Machine-learning estimates, not calculations

Formula, Space group, System, Functional, Migration barrier [eV]
ordered zinc-blende SiGe, -, "interstitial Be diffusion, neutral charge state", surrogate r2SCAN, 0.68
zinc-blende ZnS, -, "interstitial La diffusion, 3+ charge state", ML-estimated r2SCAN, 1.29
β-Ga₂O₃, -, "Ga-vacancy-assisted migration of Ga-site Nb, 1- charge state", ML-predicted HSE06, 2.75
3C-SiC, -, "C-vacancy-assisted migration of C-site Ba, 2+ charge state", surrogate r2SCAN, 4.98
orthorhombic Si₂N₂O, -, "N-vacancy-assisted migration of N-site Cl, 3+ charge state", ML-r2SCAN, 4.38
ordered zinc-blende InGaAs₂, -, "interstitial Hf diffusion, 4+ charge state", ML-estimated r2SCAN, 1.61
CdTe (cadmium telluride), -, "interstitial Mo diffusion, 4+ charge state", estimated r2SCAN, 1.24
C, Fd-3m, "Re migration by the vacancy mechanism, diamond-cubic, on C's site, paired with a vacancy of C, charge 0", surrogate r2SCAN, 7.71
NiSi, Pnma, "N migration by the vacancy mechanism, orthorhombic, on Ni's site, paired with a vacancy of Ni", ML-estimated r2SCAN, 2.18
zinc-blende BAs, -, "interstitial N diffusion, 3- charge state", surrogate r2SCAN, 1.94
GaAs, F-43m, "Bi migration by the interstitial mechanism, zinc-blende, charge +3", ML-predicted r2SCAN, 1.53
tetragonal ZrO₂, -, "interstitial C diffusion, 4+ charge state", ML-predicted r2SCAN, 1.54
monoclinic HfO₂, -, "interstitial Cr diffusion, 2+ charge state", estimated r2SCAN, 2.89
HfSiO4, I41/amd, "Mn migration by the interstitial mechanism, zircon-type, charge +2", estimated HSE06, 0.46
bixbyite Sc₂O₃, -, "interstitial C diffusion, neutral charge state", ML-predicted HSE06, 2.4
bixbyite Y₂O₃, -, "interstitial W diffusion, 1+ charge state", surrogate HSE06, 2.03